ML-r²SCAN+rVV10 gives In3 Sc2 [P-3m1, no. 164] a Young's modulus of 72 GPa. ML-r²SCAN+rVV10 and r²SCAN gives C8H6N4O8 [P21/c, no. 14] an electron Frohlich coupling of 5.9. ML-r2SCAN gives PInO4 [C2/c] a hole density of states mass of 3.83 m_e. ML-r²SCAN+rVV10 predicts that Bi1 Ca1 Gd1 [P4/nmm, no. 129] has a volume of 31.4 Å³/atom. ML-HSE06 predicts that Br6 Cs1 Na1 Te1 [P312, no. 149] has an estimated least direct gap of 3.47 eV. ML-r²SCAN + spin-orbit coupling predicts that Cl1 Rh1 Te2 [P21/c, no. 14] has a valence spin splitting of 0.00 meV. ML-r2SCAN predicts that a neutral missing Se atom in Al1 As1 Mg1 Se1 [R3m, no. 160] (Se-rich growth conditions) has a unrelaxed formation energy of 4.69 eV. ML-r²SCAN+rVV10 and r²SCAN predicts that In2 Mg2 S1 Te4 [P-3m1, no. 164] has an electron Frohlich coupling of 0.64.